These calculated values have been blurred a little, so none is exact

[approximate HSE06] polar orthorhombic HfO2, Ta replacing a Hf atom beside a Sr atom occupying a Hf site (remark: some electrons of Sr_Hf–Ta_Hf(-4) may be the host's own): complex binding energy for total charge -4 = 0.01 eV
[approximate HSE06] InGaZnO4 (P2/m), W on the In sublattice as a nearest neighbour of N substituting for O, an ordered alloy: binding energy for all-neutral constituents = 2.16 eV
[approximate HSE06] alpha-quartz SiO2 (P3221), Mg substituting for Si and a single Li interstitial side by side (remark: the host may rearrange around Mg_Si(0)): binding energy of the neutral pair = 6.61 eV
[approximate HSE06] AlN (P63mc), Ni migration by the interstitial mechanism, wurtzite, charge +2, unpaired electrons: 2: migration barrier (within the (0 0 1) plane) = 2.12 eV
[approximate HSE06] Y3Al5O12 (Ia-3d), Zr interstitial carrying total charge +4, garnet (remark: In r2SCAN a form with the displaced host atom further from the guest, or the host further rearranged, lies up to 0.2 eV below the lowest compact form): diffusion barrier (in all three dimensions) = 1.84 eV
[approximate r2SCAN] litharge-type SnO, He in interstitial configuration in the 0 charge state: migration barrier (within the (0 0 1) plane) = 0.84 eV
[approximate HSE06] Hf0.5Zr0.5O2 in hafnia's polar orthorhombic form, with Hf and Zr in alternate (001) planes, V_O-V_Zr pair (remark: the host may rearrange around v_O–v_Zr(0); v_Zr can rearrange into a lower defect): defect-pair binding energy for v_O(+2) + v_Zr(-2) → v_O–v_Zr(0) = 1.81 eV
[approximate HSE06] wurtzite GaN, nearest-neighbor pair of P in place of one N atom and a Mn atom occupying a Ga site: binding energy (attraction positive) for Mn_Ga(0) + P_N(0) → Mn_Ga–P_N(0) = 0.74 eV
[approximate HSE06] rutile SnO2, antimony substituting for tin paired with a missing oxygen atom: binding energy of the complex formed via Sb_Sn(+1) + v_O(0) → Sb_Sn–v_O(+1) = 0.75 eV
[approximate HSE06] monoclinic Ga2O3, one Mg atom in place of a host Ga atom next to one Hf atom in place of a host Ga atom: binding energy (positive if they attract) (Fermi level at the host's own trapped hole's level) = -0.06 eV
[approximate HSE06] zinc-blende GaAs, 1NN complex of Zn at a site normally held by Ga with Se substituting for As: binding energy in the neutral charge state = 1.79 eV
[approximate r2SCAN] YOF (R-3m), -1 state of interstitial As, rhombohedral (remark: The lowest form's or the saddle's largest moves, in the smaller cell and then in HSE06, add up to over 0.8 Å, so HSE06's value is less sure): energy barrier for diffusion (excluding formation) (in all three dimensions) = 1 eV
[approximate HSE06] zinc-blende AlAs (F-43m), O on the As sublattice directly beside C at a site normally held by As: binding energy of the neutral pair = 2.5 eV
[approximate HSE06] Sc2O3 (Ia-3), Pt on interstitial sites with charge +2, bixbyite: kinetic barrier to long-range diffusion (in all three dimensions) = 2.07 eV
[approximate r2SCAN] TiO2, B on interstitial sites [+3], rutile: energy barrier for diffusion (excluding formation) (along [0 0 1]) = 1.09 eV
[approximate HSE06] monoclinic ZrO2, Al_Zr substitutional defect adjacent to a vacant O site: ε(+1/0) above the valence band maximum = 4.42 eV